Surrogate-model predictions

Cd on Si's site next to interstitial Na in beta-Si3N4 (P63/m) was studied in surrogate DFT-HSE06, where its binding energy Eb for Cd_Si′ + Na_i^{•} -> (Cd_Si–Na_i)^{×} (isolated defects minus complex) equals 1 eV.
Within ML-predicted DFT-HSE06, the silver–manganese complex (Ag_Zr–Mn_Zr) in monoclinic zirconium oxide (P21/c) (remark: shallow levels aren't counted) is found to have a transition level ε(2-/3-) measured from the VBM of 2.14 eV.